Sn$_4$Sr$_4$O$_{11}$ [P1, triclinic], neutral oxygen monovacancy, O-rich conditions; ML-r²SCAN; E$_f$: 3.5 eV